| Crystal | Space group | Case | Functional | Work function φ [eV] |
|---|---|---|---|---|
| Pt4GaSn intermetallic | P4/mmm | (100) surface | ML-r²SCAN | 4.9 |